ML estimates for real and hypothetical materials.

When the interface of Al0.25Ga0.75As0.75P0.25 with MgS grown on GaAs(001) is calculated with ML-HSE06 + SOC (remark: this method failed a lab check), the Ec(MgS) - Ec(Al0.25Ga0.75As0.75P0.25) is 0.17 eV.
When Al0.5Ga0.5N/In0.1875Ga0.8125N on Al0.1875Ga0.8125N(0001) is calculated with ML-HSE06 + SOC (remark: this method failed a lab check), the Ec(In0.1875Ga0.8125N) - Ec(Al0.5Ga0.5N) is -1.13 eV.
We ran ML-HSE06 + SOC on the interface of In0.125Ga0.875Sb with AlAs0.5Sb0.5 grown on Al0.6875Ga0.3125Sb(001) (remark: this method failed a lab check) and found that its Ec(AlAs0.5Sb0.5) - Ec(In0.125Ga0.875Sb) is 0.21 eV.
When the interface of Al0.125Ga0.875P with Al0.875Ga0.125P grown on GaAs(001) is calculated with ML-HSE06 + SOC (remark: this method failed a lab check), the Ec(Al0.875Ga0.125P) - Ec(Al0.125Ga0.875P) is -0.26 eV.
We ran ML-HSE06 + SOC on the interface of In0.5625Ga0.4375P with AlAs0.1875P0.5625Sb0.25 grown on Al0.9375Ga0.0625As(110) (remark: this method failed a lab check) and found that its Ec(AlAs0.1875P0.5625Sb0.25) - Ec(In0.5625Ga0.4375P) is -0.14 eV.
We ran ML-HSE06 + SOC on the interface of In0.1875Al0.125Ga0.6875As with In0.5625Al0.4375P grown on GaAs(001) (remark: this method failed a lab check) and found that its Ec(In0.5625Al0.4375P) - Ec(In0.1875Al0.125Ga0.6875As) is 0.27 eV.
We ran ML-HSE06 + SOC on AlAs0.625Sb0.375/In0.125Al0.625Ga0.25As0.5Sb0.5 on InAs0.9375Sb0.0625(001) (remark: this method failed a lab check) and found that its Ec(In0.125Al0.625Ga0.25As0.5Sb0.5) - Ec(AlAs0.625Sb0.375) is 0.11 eV.
When the interface of In0.5625Al0.4375As with Hg0.4375Mg0.5625S0.1875Se0.8125 grown on GaSb(001) is calculated with ML-HSE06 + SOC (remark: this method failed a lab check), the Ec(Hg0.4375Mg0.5625S0.1875Se0.8125) - Ec(In0.5625Al0.4375As) is -0.22 eV.
When Al0.125Ga0.875As/Zn0.3125Mg0.6875Se on InP(001) is calculated with ML-HSE06 + SOC (remark: this method failed a lab check), the Ec(Zn0.3125Mg0.6875Se) - Ec(Al0.125Ga0.875As) is 0.48 eV.
We ran ML-HSE06 + SOC on the interface of Zn0.4375Mg0.5625S0.875Se0.125 with Ge grown on GaAs(110) (remark: this method failed a lab check) and found that its Ec(Ge) - Ec(Zn0.4375Mg0.5625S0.875Se0.125) is -0.24 eV.
When ZnS0.125Te0.875/In0.875Ga0.125As0.3125P0.6875 on AlAs0.25Sb0.75(001) is calculated with ML-HSE06 + SOC (remark: this method failed a lab check), the Ec(In0.875Ga0.125As0.3125P0.6875) - Ec(ZnS0.125Te0.875) is -1.07 eV.
When the interface of In0.5Al0.3125Ga0.1875As with In0.875Al0.0625Ga0.0625P grown on InP(001) is calculated with ML-HSE06 + SOC (remark: this method failed a lab check), the Ec(In0.875Al0.0625Ga0.0625P) - Ec(In0.5Al0.3125Ga0.1875As) is 0.07 eV.